Rough figures, taken from calculations and perturbed at random

approximate HSE gives the complex formed by C replacing O and Zr replacing Hf in m-HfO₂ a transition level above valence band (+4/+3) of 2.41 eV.